Properties predicted by machine learning for possibly hypothetical materials

Compound & Symmetry & System & Method & ΔE for site exchange of a nearby atom pair [eV] \\
\hline
Pb2NiF6 & P-3m1 & Ni and Pb on each other's sites, charge: 0 & ML-r2SCAN+U & 2.3 \\